These calculated values have been blurred a little, so none is exact.

The approximate DFT-r2SCAN number for the charge-state transition level (3+/5+) referenced to the VBM of a defect pair of a N dopant on an O site and a Hf dopant on an Y site (N_O–Hf_Y) in cubic yttrium oxide (remark: Hf_Y–N_O(+5) may not be converged) is about 0.33 eV.
The approximate DFT-HSE06 functional places the segregation energy from bulk GaAs for germanium sitting on gallium or indium sites where the In0.25Ga0.75As layer meets the underlying GaAs(001) (1.56×10¹⁴ atoms/cm²) at -0.04 eV.
For Pt_i diffusion in silicon carbide (SiC) (F-43m, #216, 3C, charge state 0), the approximate DFT-HSE06 migration barrier in all three dimensions is 2.2 eV.
The predicted charge-state transition level (4-/2-) referenced to the VBM for B on Be's site next to interstitial H in wurtzite BeO (P63mc) (remark: B_Be–H_i(-4) may not be converged), using approximate PBE0, is about 8.97 eV.
For reference, the approximate DFT-r2SCAN E_c(Si0.5Ge0.5) - E_c(Ge) for the Si0.5Ge0.5/Ge(001) interface (remark: the alloy is an ordered stand-in) is -0.2 eV.
The predicted E_v(Zr3GeO8) - E_v(Ca2Sn) for a tetragonal Zr3GeO8 (001)/orthorhombic Ca2Sn (100) heterostructure, using approximate r²SCAN+rVV10 with HSE06 band edges, is about -4.19 eV.
Our approximate r²SCAN+rVV10 with HSE06 band edges estimate of the E_c(AgTcO4) - E_c(Cu2ZnGeS4) for a tetragonal AgTcO4 (001)/tetragonal Cu2ZnGeS4 (001) heterostructure is about -0.8 eV.
According to approximate DFT-HSE06, the highest saddle-point energy for solute jumps for the Si–vacancy pair moving on the Al sublattice in alumina (Al2O3) (R-3c, #167, corundum, charge state -2) equals about 2.88 eV.
The approximate r²SCAN with HSE06 band edges prediction for the hole Schottky barrier of WSi2 on Si (001), with interfacial Ba (remark: this method failed its lab check) is about 1.21 eV.
Going by approximate DFT-HSE06, the energy on the substitutional site in the interior of Si relative to the main interface site for P in place of Ge or Si at the interface of Si0.5Ge0.5 on Si(001) (1.69×10¹⁴ per cm²) (remark: the alloy is an ordered stand-in) should be -0.01 eV.
Next is a Mg dopant on a Hf site (Mg_Hf) in monoclinic hafnium oxide, where approximate DFT-HSE06 puts the metastable charge-state transition level (2-/1-) referenced to the VBM at about 1.61 eV.
Estimated electron SBH shift for Se_Si in the film at the a-Ti0.50Si0.50/Si interface (sample 23, site 11, neighbors: 6 Ti, 3 Si) (approximate r²SCAN (VASP, relaxed)): about 0.15 eV.
The table lists the approximate DFT-r2SCAN highest saddle-point energy for solute jumps for the Pt–vacancy pair moving on the Zr sublattice in zirconium nitride (ZrN) (Fm-3m, #225, rock-salt) as 3.22 eV.
